Estimates from a network trained on simulations for materials that may not exist (not calculations).

[ML-DFT (r2SCAN)] TiFeCuO4 in Imma: electron density of states mass = 4.2 m_e
[ML-DFT (PBEsol)] V2CrH6 in Immm: states at Fermi level = 0.461 per eV per atom
[ML-DFT (r2SCAN)] PtIrSr4 in C2/c: elastic constant (C66) = 16.0 GPa
[ML-DFT (r2SCAN)] Mg5Y3 in Cmcm: interband ε2 (1.5 eV) = 19.0
[ML-DFT (r2SCAN)] RhCo2In2V3Al5Pu2 in P-62m: highest plasma frequency = 1.75 eV
[ML-DFT (r2SCAN)] Ga2RhTa in P4/mmm: Young's modulus = 197 GPa
[ML-r2SCAN shifted to the HSE06 gap] MnBaS3 in Cmc2_1: onset of direct absorption at 1 per μm = 1.12 eV
[ML-DFT (r2SCAN)] Y2Sb in Fm-3m, (100) surface: tensile surface stress averaged over directions = 0.97 N/m
[ML-r2SCAN+rVV10 shifted to the HSE06 gap] SnGa2I6 in R3: direct absorption at 589 nm = 0.0 per μm
[ML-r2SCAN+rVV10 and r2SCAN] Tl2Ge2S5 in C2/c: electron Frohlich coupling = 2.84
[ML-r2SCANh] NiMgB4C4 in Cm: density = 3.14 g/cm³
[ML-DFT (r2SCAN)] Sr2ScRh4Sb3 in I4/m: elastic constant (C13) = 82 GPa
[ML-r2SCAN, against HSE06's band edges] Ba2B4Se13 in P2_1/c, arsenic replacing selenium: defect's deepest level, from the nearer band edge = 0.84 eV
[ML-DFT (r2SCAN)] ordered HgSe0.75S0.25 in Cmmm: rms Fermi velocity = 4.01 ×10⁵ m/s
[ML-r2SCAN+U and HSE06] Ni6OF10 in P-1: refractive index = 1.608
[ML-DFT (r2SCAN)] Hf5Rh in P-62m: cohesive energy = 6.47 eV/atom
[ML-DFT (r2SCAN)] Cu2Ba2Na3 in R-3m: size of the spin polarisation at Fermi level = 4.7 %
[ML-DFT (r2SCAN)] Ni2Si in P-3m1: lowest plasma frequency = 5.24 eV
[ML-DFT (r2SCAN)] La3Ru3As2P in P-62m (remark: probably metallic, and in good metals electrons carry most of the heat): minimum lattice thermal conductivity = 0.729 W/(m K)
[ML-r2SCAN+rVV10] SnAlTe3 in P-31m: transverse sound speed = 1.54 km/s
[ML-DFT (r2SCAN)] Ag5Au2Ca in Immm: highest plasma frequency = 6.46 eV
[ML-DFT (r2SCAN)] pyrochlore Ru2In2O7: largest spin moment within a sphere = 1.11 μB
[ML-DFT (r2SCAN)] Ga2Y4C in F-43m: reflectance (450 nm) = 49.4 %
[ML-r2SCAN+rVV10 with HSE06 band edges] Cmc21 Ag2GeS3(100) on Fm-3m Li2Se(111), fit 4: conduction offset (film less substrate) = -2.41 eV